Mn5Ga3 (space group Cmmm) / ML-r2SCAN / bulk modulus: 87 GPa
C2/m Ni3Sn4(100) on I4/mmm Ca4P2O(001) / ML-r2SCAN+rVV10 with HSE06 band edges (remark: this method failed a lab check) / electron barrier: 0.78 eV
tetragonal LiAg2PSe4 (space group #82), (110) surface / ML-r2SCAN / ionization energy: 5.77 eV
amorphous B50La30Si20 oxynitride with 58% N / ML-r2SCAN with HSE06's shift (remark: a learned potential made the glass; this method failed a lab check) / predicted Tauc gap: 4.05 eV
trigonal GaTi2F9 (space group #164) / ML-HSE06 / predicted band gap: 3.77 eV
LaTi on amorphous SiO2 / ML-r2SCAN (remark: a learned potential made the glass) / unrelaxed work of separation: 2.60 J/m²
Mn4AgCuSi (space group P4/nmm) / ML-r2SCAN / predicted band gap: 0.00 eV
melt-quenched amorphous B0.34Si0.35Al0.31O1.675 / ML-r2SCAN (remark: a learned potential made the glass) / static dielectric constant: 4.59
β-In0.25Ga1.75O3/β-Al1.25In0.5Ga0.25O3 on β-AlGaO3(−201) / an ML model of a dielectric-dependent hybrid+SOC (remark: this method failed a lab check) / electron barrier from the first layer into the second: 0.64 eV
melt-quenched amorphous Al0.45Si0.29Ge0.15B0.11O1.72 / ML-r2SCAN with HSE06's shift (remark: a learned potential made the glass; this method failed a lab check) / predicted Tauc gap: 5.37 eV
AgMg2GaTe4 (space group I-42m), Ga vacancy / ML-r2SCAN+rVV10 with HSE06 band edges (remark: further charges may be stable) / transition level above valence band (0/-1): 0.83 eV
Pt3Sn/ZnO(0001) contact / ML-r2SCAN with HSE06 band edges (remark: this method failed a lab check) / electron barrier: 0.48 eV
rhombohedral YHgPO (space group #166), Zr replacing Y (Zr_Y), defect formation energy minimized over growth conditions / ML-r2SCAN with HSE06 band edges (remark: further charges may be stable) / formation energy with Fermi level in mid gap: 0.99 eV
tetragonal V2GaRh2 (space group #139), (105) surface / ML-r2SCAN / work function: 4.57 eV
hexagonal Ca2Ac2Cu4SiNi8 (space group #191) / ML-revTPSS / formation energy: -0.27 eV per atom
Sc0.9Hf0.1O1.55/GaN interface / ML-r2SCAN with hybrid band edges (remark: a learned potential made the glass; this method failed a lab check) / electron barrier: 1.70 eV
In2FeCuPt2O10 (space group P1) / ML-r2SCAN+U+rVV10 / bulk modulus: 186 GPa
F-43m GaN(110) with a Fm-3m RbF(100) overlayer / ML-r2SCAN+rVV10 (remark: this method failed a lab check) / work of separation: 0.68 J/m²
single-layer Sb2Te3/HfN(100) / ML-r2SCAN+rVV10 with HSE06 band edges (remark: this method failed a lab check) / electron barrier: -0.41 eV
orthorhombic CuAg2P (space group #63) / ML-r2SCAN+rVV10 / formation energy: 0.06 eV per atom
melt-quenched amorphous Ge0.09As0.45Sb0.09Te0.37 / ML-r2SCAN with HSE06's shift (remark: a learned potential made the glass; this method failed a lab check) / predicted Tauc gap: 0.64 eV
monoclinic Rb2KTlI4 (space group #10) / ML-r2SCAN+rVV10 / formation energy: -1.45 eV per atom
triclinic C4H14N2O10Te2V2 (space group #2) / ML-r2SCAN+U+rVV10 / hole mass: 5.2 m_e
HfO2 with a BePt metal gate / ML-r2SCAN (remark: a learned potential made the glass) / unrelaxed work of separation: 2.73 J/m²